Estimated by a model fitted to DFT

| Crystal | Case | Theory | Remark | Position of the 0/-1 level above the VBM [eV] |
|---|---|---|---|---|
| alpha-quartz SiO2 | nearest-neighbour pair of S at a site normally held by O and substitutional Sr on the Si site | surrogate HSE06 | shallow levels aren't counted | 3.73 |